To the reader: each result here is what a machine-learned model estimates the named functional would give, not a calculation or measurement. Some random noise has been added.

Turning to the Zr_i defect immediately neighbouring Li on the Si sublattice in 3C-SiC, the surrogate HSE06 pair binding energy (neutral charge states, negative if unbound) amounts to 8.9 eV.
The surrogate HSE06 result for the pair binding strength (energy by which the neutral pair lies below its separate neutral constituents) of the Nb_Ga substitutional defect as a nearest neighbour of the Mo interstitial in In0.5Ga0.5As, with In and Ga in alternate (001) planes (the real alloy is mostly random) is 1.61 eV.
Going by surrogate HSE06, the binding energy (cost of moving the two defects far apart, all species neutral) for a complex of the Sc_i defect and Ba occupying one La site at nearest-neighbour separation in hexagonal La2O3 should be 4.5 eV.
For a vacancy left by a missing S atom paired with substitutional Be on the W site at nearest-neighbour distance in bulk 2H-WS2, we find the surrogate HSE06 neutral-pair binding energy (positive when the pair is more stable than its separate neutral parts) to be 1.7 eV.
Surrogate HSE06 neutral binding energy (referenced to the two isolated neutral defects, positive if pairing is favoured) for an interstitial Co atom and Pd occupying one Al site on neighbouring sites in θ-Al2O3: 2.4 eV.
Applied to a defect pair in BN (P63/mmc) with a single Zn atom replacing B next to the S_N substitutional defect, surrogate HSE06 gives the neutral complex binding energy as 6.3 eV.
In the case of a defect pair in monoclinic HfO2 with Ta substituting for Hf next to a single Pd atom replacing Hf, the pair stabilization energy (energy saved by combining two neutral defects into a neutral complex) from surrogate HSE06 is 4.6 eV.
